Estimated by a model fitted to DFT

* P63/mcm Hf5Si3(10-10) on R3m BaTiO3(11-20): estimated r²SCAN+rVV10 (remark: this method failed a lab check: work of separation) work of separation 2.51 J/m²
* Ag(111)/B-terminated ScB$_{2}$(11$\bar{2}$1): estimated r²SCAN+rVV10 (remark: this method has passed no lab check, and failed one on pairs that react) work of separation 2.28 J/m²